Formula; Symmetry; Method; Result
Ca5MgGa4; P4/mmm; ML-r2SCAN; C13 30 GPa
YNi4Au8; I4/mmm; ML-r2SCAN; visible light transmittance of a 10 nm film 24.8 %
rhombohedral Nb7CrP3C; R-3m, #166; ML-r2SCAN; energy of zero-point lattice vibrations 47.4 meV/atom
cubic CaAcAl2 intermetallic; Fm-3m, #225; ML-r2SCAN; average volume per atom 28.5 Å³/atom
rhombohedral YP2S6; R3, #146; ML-r2SCAN+rVV10; vib. free energy (100 K) 41.8 meV/atom
La4OS3; Cmmm; ML-r2SCAN+rVV10; lowest plasmon frequency 9.5 eV
orthorhombic Rh3B2 (rhodium boride); Pnnm, #58; ML-r2SCAN; net magnetic moment μ 0.000 μB/atom
Zn2PdS4; P4122; ML-r2SCAN; maximum phonon frequency 375 cm⁻¹
monoclinic Li4BiScO6 (lithium bismuth scandium oxide); C2, #5; ML-r2SCAN shifted to the HSE06 gap; n(0) 1.96
tetragonal Fe3Sn18Sb8P2; P4mm, #99; ML-r2SCAN; DOS at EF 0.301 per eV per atom
cubic Cu5HgO8 (copper mercury oxide); F-43m, #216; ML-r2SCAN; universal anisotropy index A^U 0.228
MoIr2Ru6O21; Cmc21; ML-r2SCAN+rVV10; magnetic energy difference ΔE = E_other − EFM (lowest-energy other order) -40 meV per magnetic atom
orthorhombic Sc3Zn2In3 intermetallic; Immm, #71; ML-r2SCAN; net magnetic moment μ 0.001 μB/atom
tetragonal Hf4V10CoNi2Rh4; P4/mmm, #123; ML-r2SCAN; imaginary part of the interband dielectric function at 2 eV 26.5
Sc5Ru3In2; I213; ML-r2SCAN; elastic modulus (E) 104 GPa
monoclinic Sc2SCl2O3; Cm, #8; ML-r2SCAN+rVV10 and r2SCAN; effective longitudinal optical phonon frequency 55.0 meV